Estimates for ideal, clean interfaces

formula	theory	remark	ideal work of separation [J/m^2]
YbIn(111)/ZrCl2(0001) interface	ML-estimated r2SCAN+rVV10	this method failed a lab check: work of separation	0.42